Rough figures, taken from calculations and perturbed at random.

As for AlN on GaN(0001) with F incorporated interstitially at the interface (areal density 2.85 × 10¹⁴ cm⁻²), the ΔE for solute transfer (bulk GaN → bulk AlN) with approximate hybrid DFT (HSE06) comes out at -0.83 eV.
At the approximate DFT (r2SCAN) level, the impurity energy in bulk Si0.5Ge0.5 relative to bulk silicon for Se substituting for Ge or Si at the Si0.5Ge0.5/Si(111) heterointerface (areal density 1.95 × 10¹⁴ cm⁻²) (remark: the alloy is an ordered stand-in) is about 0.01 eV.
The entry for the Ge/Si(110) heterojunction with Na incorporated interstitially at the interface (areal density 1.59 × 10¹⁴ cm⁻²) records the approximate hybrid DFT (HSE06) transfer energy from bulk Si to bulk Ge as -0.43 eV.
In the approximate DFT (r2SCAN) description of interstitial Cl at the Si0.75Ge0.25/Si(001) interface (areal density 1.69 × 10¹⁴ cm⁻²) (remark: the alloy is an ordered stand-in), the impurity energy in bulk Si0.75Ge0.25 relative to bulk silicon is about -0.13 eV.
With approximate hybrid DFT (HSE06), the transfer energy from bulk Si to bulk Ge for substitutional Ga on Ge or Si sites at the Ge/Si(111) interface (areal density 1.95 × 10¹⁴ cm⁻²) is -0.44 eV.
Modelling Se in place of As at the interface of In0.25Ga0.75As on GaAs(001) (1.56×10¹⁴ per cm²) with approximate DFT (r2SCAN), one finds that the ΔE for solute transfer (bulk GaAs → bulk In0.25Ga0.75As) is about -0.13 eV.
Applied to interstitial Cu at the GaAs/Ge(110) interface (areal density 1.46 × 10¹⁴ cm⁻²) (remark: another sort of site lies lower), approximate hybrid DFT (HSE06) gives the impurity energy in bulk GaAs relative to bulk germanium as 0.34 eV.
